MgPt3O6 (Cmmm), vacancy on the magnesium sublattice, in the growth environment that most promotes this defect; ML-r²SCAN with HSE06 band edges (remark: further charges may be stable); formation energy (EF = Eg/2): 1.26 eV
SrLa2MgO5 (I4/mcm), lithium substitutional on strontium, in the growth environment that most promotes this defect; ML-r²SCAN with HSE06 band edges (remark: further charges may be stable); formation energy (EF = Eg/2): 0.51 eV
MgY2S4 (Pnma), interstitial Mg, in the growth that favours it most; ML-r²SCAN with HSE06 band edges (remark: further charges may be stable); formation energy (EF = Eg/2): -0.43 eV
ordered SrSe0.25S0.75 (P-1), chlorine substitutional on selenium; an ML model of the study of a defect (r²SCAN+rVV10, against HSE06's band edges) (remark: further charges may be stable); formation energy of the defect with the Fermi level at mid-gap, under growth conditions that favour it: -1.29 eV
LaTiClF6 (P63/mmc), oxygen substitutional on fluorine, in the growth environment that most promotes this defect; ML-r²SCAN with HSE06 band edges (remark: further charges may be stable); formation energy (EF = Eg/2): 1.64 eV
MgP2O6 (Pbcn), hydrogen interstitial, in the growth environment that most promotes this defect; ML-r²SCAN with HSE06 band edges (remark: further charges may be stable); formation energy (EF = Eg/2): 1.54 eV
CaFe2O4-type CaCo2O4, lanthanum substitutional on calcium, in the growth environment that most promotes this defect; ML-r²SCAN with HSE06 band edges (remark: further charges may be stable); formation energy (EF = Eg/2): 1.33 eV
Er(OH)3 (P63/m), potassium interstitial; an ML model of the study of a defect (r²SCAN, against HSE06's band edges) (remark: further charges may be stable); formation energy of the defect with the Fermi level at mid-gap, under growth conditions that favour it: 3.33 eV
YWN3 (Pmc21), praseodymium substitutional on yttrium, in the growth environment that most promotes this defect; ML-r²SCAN with HSE06 band edges (remark: further charges may be stable); formation energy (EF = Eg/2): 0.14 eV
ordered Sn0.125Ge0.875Se (R3m), hydrogen interstitial; an ML model of the study of a defect (r²SCAN+rVV10, against HSE06's band edges) (remark: further charges may be stable); formation energy of the defect with the Fermi level at mid-gap, under growth conditions that favour it: 1.47 eV
BaSrYTaO6 (P42/n), interstitial F; an ML model of the study of a defect (r²SCAN, against HSE06's band edges, with one trapped carrier's self-interaction removed) (remark: further charges may be stable); formation energy of the defect with the Fermi level at mid-gap, under growth conditions that favour it: 1.10 eV
BaMnSc2S5 (Cmcm), silicon substitutional on sulfur; an ML model of the study of a defect (r²SCAN+rVV10, against HSE06's band edges, with one trapped carrier's self-interaction removed) (remark: further charges may be stable); formation energy of the defect with the Fermi level at mid-gap, under growth conditions that favour it: 2.90 eV
NaBC (P63/mmc), lutetium interstitial, in the growth environment that most promotes this defect; ML-r²SCAN with HSE06 band edges (remark: further charges may be stable); formation energy (EF = Eg/2): 6.71 eV
LiMg2GaTe4 (I-42m), Al on Mg's site, in the growth that favours it most; ML-r²SCAN+rVV10 with HSE06 band edges (remark: further charges may be stable); formation energy (EF = Eg/2): 0.14 eV
La8Ni3CoO16 (C2/m), interstitial oxygen, in the growth environment that most promotes this defect; ML-r²SCAN with HSE06 band edges (remark: further charges may be stable); formation energy (EF = Eg/2): 0.30 eV
Al2CS (I-42d), palladium substitutional on aluminum; an ML model of the study of a defect (r²SCAN, against HSE06's band edges) (remark: further charges may be stable); formation energy of the defect with the Fermi level at mid-gap, under growth conditions that favour it: 4.15 eV
Ag2Cr2PS6 (C2/m), vacancy on the chromium sublattice, in the growth environment that most promotes this defect; ML-r²SCAN with HSE06 band edges (remark: further charges may be stable); formation energy (EF = Eg/2): 1.97 eV
Zn3Mo2O9 (P21/m), aluminum substitutional on zinc, in the growth environment that most promotes this defect; ML-r²SCAN with HSE06 band edges (remark: further charges may be stable); formation energy (EF = Eg/2): 0.12 eV
KNbTe2 (P31m), europium substitutional on potassium, in the growth environment that most promotes this defect; ML-r²SCAN+rVV10 with HSE06 band edges (remark: further charges may be stable); formation energy (EF = Eg/2): 0.22 eV
ordered Ca2Mg0.5Cd0.5Sn2Se5 (I-4m2), hydrogen interstitial; an ML model of the study of a defect (r²SCAN+rVV10, against HSE06's band edges) (remark: further charges may be stable); formation energy of the defect with the Fermi level at mid-gap, under growth conditions that favour it: 1.48 eV
Cu2CdSnSeS3 (Cm), silver interstitial; an ML model of the study of a defect (r²SCAN, against HSE06's band edges) (remark: further charges may be stable); formation energy of the defect with the Fermi level at mid-gap, under growth conditions that favour it: 1.23 eV
ordered ZnSe0.5S0.5 (P-4m2), iron substitutional on zinc, in the growth environment that most promotes this defect; ML-r²SCAN with HSE06 band edges (remark: further charges may be stable); formation energy (EF = Eg/2): 0.30 eV
ordered Mg0.25Zn0.75O (Pmn21), lithium substitutional on zinc, in the growth environment that most promotes this defect; ML-r²SCAN with HSE06 band edges (remark: further charges may be stable); formation energy (EF = Eg/2): 0.84 eV
cubic AlN (F-43m), sulfur substitutional on nitrogen, in the growth environment that most promotes this defect; ML-r²SCAN with HSE06 band edges (remark: further charges may be stable); formation energy (EF = Eg/2): 0.52 eV